Neural-network predictions (not simulated directly)

Hf1 Sn1 Ta6 in Amm2, no. 38 was studied in ML-DFT-r2SCAN, where its intraband plasma frequency equals 3.56 eV.

Al5 Hf1 Sn1 in P4/mmm, no. 123 was studied in ML-r2SCAN, from the Fermi surface, where its ⟨ω_p⟩ equals 6.29 eV.

Within ML-DFT-r2SCAN, Al2 Cu1 Zn1 in R-3m, no. 166 is found to have an intraband plasma frequency of 7.67 eV.

Ag3 In2 Sr2 in C2/m, no. 12 was studied in ML-DFT-r2SCAN, where its intraband plasma frequency equals 4.05 eV.

B1 Cr1 Mn2 in Cmcm, no. 63 was studied in ML-DFT-r2SCAN, where its intraband plasma frequency equals 2.57 eV.

Within ML-DFT-r2SCAN, La1 Rh4 Sn6 in I-42m, no. 121 is found to have an intraband plasma frequency of 2.82 eV.

Within ML-DFT-r2SCAN, Ca2 Rh1 Sn3 in P-1, no. 2 is found to have an intraband plasma frequency of 3.01 eV.

As2 Pd4 Sn2 Sr3 in P-3m1, no. 164 was studied in ML-DFT-r2SCAN, where its intraband plasma frequency equals 4.00 eV.

Within ML-r2SCAN+rVV10, Cs2CaYbP2 in P-4m2 is found to have an intraband plasma frequency of 0.66 eV.

Nb2PdPt6 in C2/m was studied in ML-DFT-r2SCAN, where its ħω_p (r²SCAN) equals 3.27 eV.

Within ML-r2SCAN+rVV10, Ag2 As4 Fe3 Hf1 in R-3m, no. 166 is found to have an intraband plasma frequency of 2.09 eV.

ScPd2 in Pnma was studied in ML-DFT-r2SCAN, where its intraband plasma frequency equals 3.65 eV.